Formula & Symmetry & Method & ε$_{s}$ \\
\hline
MoBi$_{2}$O$_{6}$ & I$\bar{4}$2m & ML-hybrid DFT (HSE06) & 38.3 \\
BeNaB$_{3}$H$_{4}$O$_{8}$ & Cmc2$_{1}$ & ML-r²SCAN+U, with HSE06's ε∞ & 5.28 \\
YGdO$_{2}$S & P3m1 & ML-r²SCAN0 & 13.1 \\
ordered Zr$_{0.25}$Ti$_{0.75}$O$_{2}$ & Pca2$_{1}$ & ML-DFT (r2SCAN) & 55.8 \\
TlAsO2 & Pca21 & ML-r²SCAN and r²SCAN+rVV10 & 13.0 \\
TaSc$_{2}$LiO$_{6}$ & P2$_{1}$/c & ML-hybrid DFT (HSE06) & 29.8 \\
HgZn$_{2}$Y$_{6}$Se$_{4}$S$_{8}$ & Fd$\bar{3}$m & ML-r²SCAN and r²SCAN+rVV10 & 14.8 \\
Au$_{6}$Tl$_{4}$Se$_{5}$ & P$\bar{6}$2c & ML-r²SCANh & 18.2 \\
Ra3Ge2Si2Se & Ima2 & ML-r²SCAN and r²SCAN+rVV10 & 15.3 \\
RbB5O6(OH)4·2H2O & Aea2 & ML-r²SCAN and r²SCAN+rVV10 & 4.49 \\
ScSbO$_{3}$ & Pnma & ML-r²SCANh & 27.9 \\
Mo$_{2}$CrAcO$_{9}$ & P312 & ML-PBEsol+U & 11.9 \\
Ga$_{2}$YLaBa$_{2}$O$_{8}$ & P$\bar{1}$ & ML-DFT (r2SCAN) & 19.3 \\
SnZrGeO$_{6}$ & P4$_{2}$nm & ML-DFT (r2SCAN) & 18.0 \\
RhAsS$_{3}$ & Pnma & ML-HSE06+D3 & 22.4 \\
Sn$_{3}$In$_{2}$Cd$_{3}$Y$_{6}$N$_{14}$ & Pna2$_{1}$ & ML-r²SCANh & 16.2 \\